Machine-learning estimates, not calculations

film of Os(0001) on B-terminated TaB2(0001) (aluminium diboride structure)
functional: surrogate r2SCAN+rVV10
remark: this method has passed no lab check, and failed one on pairs that react
work of separation: 4.3 J/m2

monoclinic PaOBr3(10-1) with a cubic Cs2TeBr6(100) overlayer
functional: surrogate r2SCAN+rVV10
work of separation: 0.2 J/m2

film of Sr(001) on Ti-terminated Ti2AlN(0001) (211 MAX structure)
functional: surrogate r2SCAN+rVV10
remark: this method has passed no lab check, and failed one on pairs that react
work of separation: 1.8 J/m2

orthorhombic LaScO3(100) with a bcc Na(110) overlayer
functional: surrogate r2SCAN+rVV10
remark: this method failed a lab check: work of separation
work of separation: 0.7 J/m2

η′-Cu6Sn5(001) with a hexagonal BaAg5(10-10) overlayer
functional: surrogate r2SCAN+rVV10
work of separation: 1.8 J/m2

orthorhombic Pb3O4(110) with an orthorhombic BaH2(001) overlayer
functional: surrogate r2SCAN+rVV10
work of separation: 0.7 J/m2

tetragonal V8N(100) with a tetragonal HfH2(101) overlayer
functional: surrogate r2SCAN+rVV10
work of separation: 3.6 J/m2

film of Ir(111) on LaPO4(010) (monazite structure)
functional: surrogate r2SCAN+rVV10
remark: this method failed a lab check: a work of adhesion's change between two substrates
work of separation: 0.7 J/m2

Fm-3m Mg2Si(111) on Fd-3m Si(100)
functional: surrogate r2SCAN+rVV10
work of separation: 1.3 J/m2

P63/mmc Ti2AlC(0001) on P-3m1 SrMg2Bi2(0001)
functional: surrogate r2SCAN+rVV10
remark: this method failed a lab check: work of separation
work of separation: 2.2 J/m2

orthorhombic Gd3GaO6(110) with a tetragonal MgF2(100) overlayer
functional: surrogate r2SCAN+rVV10
work of separation: 1 J/m2

hexagonal K3Sb(10-10) with a hexagonal Hf(10-11) overlayer
functional: surrogate r2SCAN+rVV10
remark: this method failed a lab check: work of separation
work of separation: 0.9 J/m2

film of Os(0001) on Hf-terminated SrHfO3(010) (orthorhombic perovskite structure)
functional: surrogate r2SCAN+rVV10
remark: this method failed a lab check: a work of adhesion's change between two substrates
work of separation: 1.6 J/m2

film of Ce(111) on Nb2O5(111) (B-type pentoxide structure)
functional: surrogate r2SCAN+rVV10
remark: this method failed a lab check: a work of adhesion's change between two substrates
work of separation: 2.8 J/m2

fcc Pb(111) with a tetragonal Mo5Si3(101) overlayer
functional: surrogate r2SCAN+rVV10
work of separation: 2.1 J/m2

I4/m Ta4N5(100) on Pnma IrGe(101)
functional: surrogate r2SCAN+rVV10
work of separation: 2.5 J/m2

orthorhombic W2C(010) with a bcc Na(111) overlayer
functional: surrogate r2SCAN+rVV10
work of separation: 1.9 J/m2

R32 Ni3Se2(10-11) on P42/mnm CrO2(110)
functional: surrogate r2SCAN+rVV10
work of separation: 1 J/m2

P-3m1 SiTe2(0001) on P63/mmc VP(10-10)
functional: surrogate r2SCAN+rVV10
work of separation: 0.6 J/m2

tetragonal PbClF(001) with a bcc Nb(100) overlayer
functional: surrogate r2SCAN+rVV10
remark: this method failed a lab check: work of separation
work of separation: 1.4 J/m2

cubic HfO2(110) with a rhombohedral RhF3(01-12) overlayer
functional: surrogate r2SCAN+rVV10
work of separation: 1.2 J/m2

cubic Ca(100) with a cubic YB12(100) overlayer
functional: surrogate r2SCAN+rVV10
work of separation: 2.6 J/m2

film of CoAl(110) on B-terminated W2B(001) (CuAl2 structure)
functional: surrogate r2SCAN+rVV10
remark: this method has passed no lab check, and failed one on pairs that react
work of separation: 4.3 J/m2

hexagonal TiB2(10-11) with a cubic YMg(100) overlayer
functional: surrogate r2SCAN+rVV10
work of separation: 2.8 J/m2

I-43d Sc4C3(100) on I222 Ag2BaSnS4(001)
functional: surrogate r2SCAN+rVV10
work of separation: 2.4 J/m2

tetragonal FePt(001) with a hexagonal Hf(10-11) overlayer
functional: surrogate r2SCAN+rVV10
work of separation: 5.1 J/m2

hexagonal Pt2B(0001) with a B2 TiRe(110) overlayer
functional: surrogate r2SCAN+rVV10
work of separation: 5.3 J/m2

cubic PbS(100) with a cubic Cu3Au(100) overlayer
functional: surrogate r2SCAN+rVV10
remark: this method failed a lab check: work of separation
work of separation: 1.6 J/m2

δ-NbN(100) with a hexagonal LaCu2(10-11) overlayer
functional: surrogate r2SCAN+rVV10
work of separation: 1.8 J/m2

fcc Pt(110) with an orthorhombic NiGe(101) overlayer
functional: surrogate r2SCAN+rVV10
work of separation: 4 J/m2

Pm-3m ScRh3(110) on Im-3m W(111)
functional: surrogate r2SCAN+rVV10
work of separation: 5.9 J/m2

hexagonal YCuO2(10-10) with a fergusonite GdNbO4(010) overlayer
functional: surrogate r2SCAN+rVV10
work of separation: 1.3 J/m2